These notes report only estimates from a machine-learned model of what the named methods would give, not calculations or measurements. Some random noise has been added.

Estimated interfacial segregation energy for CrGe on Si (111) with N at a site normally held by Si at the interface (remark: an idealized interface) (ML-r2SCAN meta-GGA): -2.7 eV.
Turning to the Sb_Si substitutional defect where Pt2Sn3 meets Si (111) (remark: an idealized interface), the ML-r2SCAN meta-GGA segregation energy amounts to -0.5 eV.
The ML-r2SCAN meta-GGA data give the segregation energy (best interface site versus semiconductor bulk, negative values favour pile-up) for VGe2 on Si (100) with a substitutional Bi atom at the interface (remark: an idealized interface) as about -1.2 eV.
For Mg on a host lattice site at an interface site in the CuTe (relaxed from COD 1526237)/Si (110) stack (remark: an idealized interface), ML-r2SCAN meta-GGA gives the interfacial segregation energy (energy at the preferred interface site, taking the semiconductor interior as zero) as about -3.19 eV.
For a single Cr interstitial at the plane of contact between Zr5Si3 and Ge (110) (remark: an idealized interface), the segregation energy expected from ML-r2SCAN meta-GGA is -3.1 eV.
Applied to the Fe3Si (D03)/Si (111) heterointerface hosting N occupying one Si site (remark: an idealized interface), ML-r2SCAN meta-GGA gives the segregation energy (best interface site versus semiconductor bulk, negative values favour pile-up) as -1.1 eV.
Modelling a single Mn interstitial located at the Si (110)/YIn3 boundary (remark: an idealized interface) with ML-r2SCAN meta-GGA, one finds that the segregation energy (dopant energy at the best interface site minus that inside the semiconductor) is -1.76 eV.
Note that the ML-r2SCAN meta-GGA segregation energy (energy change on moving the dopant from inside the semiconductor to its most stable interface site) for a single F interstitial at the boundary between Si (100) and a film of Ta (remark: an idealized interface) is -1.4 eV.
We report the ML-r2SCAN meta-GGA segregation energy (best interface site versus semiconductor bulk, negative values favour pile-up) for a single Mo interstitial at an interface site in the Zn/Si (100) stack (remark: an idealized interface) as -1.2 eV.
Question: For Mg on the Si sublattice at the interface between Pt2Si and SiGe (100) (remark: an idealized interface), what is the segregation energy (energy change on moving the dopant from inside the semiconductor to its most stable interface site) in ML-r2SCAN meta-GGA? Answer: -1.7 eV.
Note on an interface between Pt3Si and SiGe (110) containing substitutional Bi (remark: an idealized interface): segregation energy (final minus initial energy as the dopant leaves the semiconductor interior for the best interface site) with ML-r2SCAN meta-GGA is -1.7 eV.
[ML-r2SCAN meta-GGA] The interfacial dopant segregation energy for interstitial W at the interface that Si (110) forms with PtSn (relaxed from COD 1539840) (remark: an idealized interface) is -1.35 eV.
